Estimated by a model fitted to DFT

YF3, Fe in interstitial configuration, q = +2, orthorhombic by ML-estimated r2SCAN => activation energy for migration 1.61 eV
TiN (Fm-3m), Al_N–V_N pair, rock-salt by ML-estimated r2SCAN => energy barrier for diffusion (excluding formation) 3.81 eV
ZrSiO4 (I41/amd), mobile interstitial S with charge -2, zircon-type by estimated r2SCAN => migration barrier 0.38 eV
4H-SiC, +2 state of the interstitial Ca atom by surrogate r2SCAN => long-range migration barrier 2.42 eV